Surrogate-model predictions

| crystal | space group | case | theory | remark | result |
|---|---|---|---|---|---|
| diamond | - | interstitial nickel beside silicon replacing a carbon atom | ML-predicted HSE06 | shallow levels aren't counted | ε(+1/0) − E_V 2.17 eV |
| ferroelectric orthorhombic HfO2 | - | Ca_Hf-Lu_Hf pair | ML-predicted HSE06 | shallow levels aren't counted | transition level above valence band (+2/+1) 0.35 eV |
| Si-I | - | nearest-neighbor pair of a Cu atom at an interstitial site and interstitial Co | ML-estimated HSE06 | - | binding energy of the complex formed via Co_i(+1) + Cu_i(+1) → Co_i–Cu_i(+2) -0.18 eV |
| monoclinic ZrO2 | - | nearest-neighbour pair of substitutional I on the O site and the La_Zr substitutional defect | ML-estimated HSE06 | - | binding energy for I_O(+3) + La_Zr(-1) → I_O–La_Zr(+2) 1.15 eV |
| beta-Ga2O3 | C2/m | Y on Ga's site next to interstitial vanadium (V, which isn't a vacancy) | surrogate HSE06 | - | pairing energy for (Y(Ga)-vanadiumᵢ)²⁺ formed from Y(Ga)⁰ + vanadiumᵢ²⁺ (energy released on pairing) 0.05 eV |
| 4H-SiC | - | one Cl atom in place of a host Si atom with interstitial H as its nearest neighbour | ML-predicted HSE06 | shallow levels aren't counted | +1/0 thermodynamic level (from VBM) 1.96 eV |
| α-quartz SiO2 | - | Be on interstitial sites, q = 0 | estimated r2SCAN | - | activation energy for migration 1.4 eV |
| rutile TiO2 | - | F substituting for O next to a Cl_i interstitial | estimated HSE06 | shallow levels aren't counted | transition level above valence band (+1/0) 2.68 eV |